Estimated by a model fitted to DFT

compound  functional  work of interfacial separation [J m⁻²]
NdCd(100)/platinum diselenide (0001)  ML-estimated r2SCAN+rVV10  2.42